Surrogate-model predictions

At the estimated HSE06 hybrid DFT level, a defect pair of Ni incorporated on the Ga sublattice and F at an interstitial site in beta-Ga2O3 [C2/m, no. 12] (remark: shallow levels aren't counted) shows a transition level above valence band (+1/0) of 0.83 eV.

According to surrogate HSE06 hybrid DFT, a defect pair of Ga incorporated on the In sublattice and C at an interstitial site in InP has a binding energy (positive if they attract) (Ga_In(0) + C_i(+2) → Ga_In–C_i(+2)) of 0.46 eV.

According to ML-HSE06 hybrid DFT, S on C's site next to interstitial Fe in 3C-SiC [F-43m] has a binding energy (positive if they attract) (between neutral defects) of 0.06 eV.

According to ML-HSE06 hybrid DFT, a defect pair of Fe incorporated on the Hf sublattice and Y incorporated on the Hf sublattice in monoclinic HfO2 (remark: shallow levels aren't counted) has a transition level above valence band (-1/-2) of 1.48 eV.

At the estimated HSE06 hybrid DFT level, a defect pair of La incorporated on the In sublattice and F at an interstitial site in bixbyite In2O3 [Ia-3, no. 206] shows a binding energy (positive if they attract) (La_In(0) + F_i(0) → La_In–F_i(0)) of 0.57 eV.

According to surrogate HSE06 hybrid DFT, a defect pair of P incorporated on the Al sublattice and H at an interstitial site in AlN has a binding energy (positive if they attract) (P_Al(-2) + H_i(-1) → P_Al–H_i(-3)) of 0.09 eV.

At the estimated HSE06 hybrid DFT level, a defect pair of Hf incorporated on the Ga sublattice and antisite N on the Ga sublattice in GaN shows a binding energy (positive if they attract) (between neutral defects) of 1.82 eV.

According to ML-predicted r2SCAN meta-GGA, In migration by the interstitial mechanism in WSe2 [P63/mmc] (bulk 2H, charge +1) has a migration barrier of 1.44 eV.

At the estimated HSE06 hybrid DFT level, a defect pair of Cu at an interstitial site and vanadium at an interstitial site in Si shows a binding energy (positive if they attract) (Cu_i(+1) + vanadium_i(0) → Cu_i–vanadium_i(+1)) of 0.59 eV.

At the ML-predicted r2SCAN meta-GGA level, Mo_i diffusion in rutile GeO2 [P4_2/mnm, no. 136] (+4 charge state) shows a migration barrier of 1.94 eV.

According to surrogate HSE06 hybrid DFT, a defect pair of In incorporated on the Zr sublattice and Ni at an interstitial site in m-ZrO2 (remark: shallow levels aren't counted) has a transition level above valence band (+2/+1) of 1.16 eV.

At the ML-predicted HSE06 hybrid DFT level, a defect pair of Ba incorporated on the Al sublattice and Ca incorporated on the Al sublattice in AlAs (remark: shallow levels aren't counted) shows a transition level above valence band (-1/-2) of 1.14 eV.